1. V2CoNi (I4/mmm), (001) surface: ML-r2SCAN work function 4.45 eV
2. Hg2MgTe3(010) (Cc), from the bulk band edges: ML-r2SCAN+rVV10 ionization potential 5.44 eV
3. GaTe (Pnnm): ML-r2SCANh (remark: without LO-TO splitting) top optical phonon 272 cm⁻¹
4. HfCoPdSn (I-4m2): ML-r2SCAN estimated band gap 0.00 eV
5. ML MoTe2 supported on PdTe2: ML-r2SCAN+rVV10 unrelaxed work of separation 0.31 J/m²
6. I4/mcm TlInTe2(100) on P-3m1 ZrS2(0001): ML-r2SCAN+rVV10 with HSE06 band edges valence offset (film less substrate) 1.11 eV
7. Co(0001) bonded to TaN-terminated ε-Fe2N-type Ta2N(10−11): ML-r2SCAN+rVV10 (remark: this method failed a lab check) work of separation 3.25 J/m²
8. Co3Cr on an amorphous HfSiO4 substrate, interfacial oxygen 7 nm⁻²: ML-r2SCAN (remark: a learned potential made the glass; this method failed a lab check) effective work function 5.43 eV
9. LaRhIn (P-62m), Rh and In on each other's sites, charge: 0: ML-r2SCAN energy to exchange two nearby atoms 1.35 eV
10. Ba15LaCu8O24 (C2): ML-r2SCAN+U bulk modulus 88 GPa
11. Au3NbTe4 (P-43m), V on Te's site: ML-HSE06 (remark: further charges may be stable) transition level above valence band (+1/0) 0.02 eV
12. NdScI3 (C2/m), neutral V_Sc, under scandium-rich conditions: ML-r2SCAN+rVV10 defect formation energy 1.10 eV
13. NdScO3(001)/NbFeSb(110): ML-r2SCAN+rVV10 (remark: this method failed a lab check) work of separation 2.44 J/m²
14. Ni2AuGa2(100) (P4/mbm): ML-r2SCAN work function 4.64 eV
15. Ti4Be19Ni2Ru3 (Pmmn): ML-r2SCAN, from the Fermi surface mean plasma frequency 2.49 eV
16. MnTiS3 (Pnma), Al_Mn: ML-r2SCAN+rVV10 with HSE06 band edges (remark: further charges may be stable) transition level above valence band (0/-1) 0.91 eV